- Ba-Al-Ga-Ni compound BaAl2Ga2Ni (F-43m): ML-r²SCAN incompressibility 62 GPa